an ML model of a dielectric-dependent hybrid + spin-orbit coupling predicts that the KNbO₃–NaTa₀.₅Sb₀.₅O₃ heterointerface (substrate: LaGaO₃(001)) (remark: this method failed a lab check) has a valence band discontinuity ΔEv (positive if higher in KNbO₃) of 0.65 eV.
ML-r2SCAN+rVV10 with HSE06 band edges predicts that CoAl(110) on cubic perovskite-structured KMgF₃(110) has a barrier height ΦBn of 3.28 eV.
ML-r2SCAN+rVV10 gives CsSmCdTe₃ in Cmcm an effective mass (holes) of 0.49 m0.
ML-r2SCAN+rVV10 gives Sr2ScSbSe5 in Cmc21 an effective mass of electrons of 0.53 m0.
ML-r2SCAN with HSE06 band edges gives Sc on the W site in Y₆WO₁₂ in R3̄ (Δμ at the growth limit of lowest defect ΔHf) (remark: further charges may be stable) a formation energy ΔEf with the Fermi level at the center of the bandgap of 1.01 eV.
ML-HSE06 gives Ca on the Sr site in Sr₄As₂O in I4/mmm (remark: further charges may be stable) a transition level ε(0/1+) measured from the VBM of 0.01 eV.
ML-r2SCAN+rVV10 predicts that Li₈PbS₁₇N₅F₅ in P1̄ has an effective mass (holes) of 3.5 m0.
ML-r2SCAN+rVV10 predicts that Fe(110) on Ti-ended Ti5Si3(0001) (Mn5Si3 structure) (remark: this method failed a lab check) has an interfacial work of separation of 3.66 J m⁻².
ML-HSE06 predicts that Cd3Ga2N4 in P63/mmc has a predicted Eg of 0.21 eV.
ML-r2SCAN+rVV10 predicts that FrCs₃Ac₆La₂I₂₈ in Cmmm has a predicted Eg of 2.84 eV.
ML-r2SCAN+rVV10 gives a Ti(0001)/Co₂AlSi₂(011̄1) junction (remark: this method failed a lab check) an interfacial work of separation of 4.23 J m⁻².
ML-r2SCAN+rVV10 gives Sr₃Al₂Bi₃ in Cmcm a rigidity modulus of 18.0 GPa.